Crystal	Symmetry	Functional	Highest long-wavelength LO phonon frequency ωLO [cm⁻¹]
Zn₂AlCr₃Se₈	R-3m, #166	ML-DFT-r2SCAN	322
rubidium carbodiimide	C2/m, #12	ML-DFT-r2SCAN	2071
Tl2UO2F4	C2/m	ML-DFT-r2SCAN	860
C10H10S8	P-1	ML-r2SCAN+rVV10	3020
SrAgScSe₃	P2₁/m, #11	ML-DFT-r2SCAN	271
Sc₄SiGeO₁₀	P2₁/c, #14	ML-DFT-r2SCAN	1033
Al2In7P9	P4/mbm	ML-DFT-r2SCAN	445
C12H10CrO6	P-43n	ML-r2SCAN+rVV10	3239
NiPtO₃	P-1, #2	ML-r2SCAN+U	689
SrGeF	R-3m, #166	ML-DFT-r2SCAN	339
Ba4CeTi2O10	Cmce	ML-DFT-r2SCAN	781
BiSb3Au4S6O4	Fmmm	ML-DFT-r2SCAN	606
C₂H₈In₂O₈P₂	P-1, #2	ML-r2SCAN+rVV10	3279
Zn2HgSiSe4	Pmn21	ML-DFT-r2SCAN	436
RhAsS	P2₁3, #198	ML-DFT-r2SCAN	381
Ca3Ni2O5	Immm	ML-r2SCAN+U	675